Surrogate-model predictions for materials that may not exist

With ML-HSE06 + SOC, we obtain for AlP0.25Sb0.75/ZnTe on InP(001) (remark: this method failed a lab check) a hole barrier from the first layer into the second of 0.2 eV.
Calculations on amorphous W69Zr15N16 with ML-r2SCAN (remark: a learned potential made the glass) yield a density of 15.1 g/cm³.
Calculations on the (001) surface plane of ZnNiTi4 (P4/mmm, #123) with ML-r2SCAN yield a surface energy of 1.8 J/m².
With ML-HSE06, we obtain for the (001) surface of CsCuTe4 (P212121) (from the bulk band edges) an ionization energy of 4.1 eV.
With ML-r2SCAN, we obtain for Ta5Ga2N3 (R-3m, #166) a phonon-limited resistivity at 300 K of 54 μΩ cm.
Calculations on Sn3As2Pd3O8F6 (R3, #146) with ML-r2SCAN (remark: without LO-TO splitting) yield a highest zone-center phonon of 857 cm⁻¹.
Calculations on Ga4AuPd (I4_1/amd, #141) with ML-r2SCAN yield a bulk modulus of 102 GPa.
Calculations on the (10-1) surface plane of SrGeSb2As2 (Pm, #6) with ML-r2SCAN+rVV10 yield a work function of 4.0 eV.
With ML-r2SCAN+rVV10, we obtain for a tetragonal AlInAs2(112) [zincblende (110)]/cubic BaSnO3(100) stack, lattice match 2 (remark: this method failed a lab check) a work of separation of 1.3 J/m².
Calculations on InGa3S4 (P21/m) with ML-HSE06 yield an electronic permittivity of 6.3.
Calculations on H_Se in Al2Ag2TeSe3 (C2, #5) (defect formation energy minimized over growth conditions) with ML-r2SCAN+rVV10 with HSE06 band edges (remark: further charges may be stable) yield a formation energy with Fermi level in mid gap of 1.8 eV.
With ML-r2SCAN, we obtain for GaPt6Ti (P4/mmm, #123) a shear modulus of 94 GPa.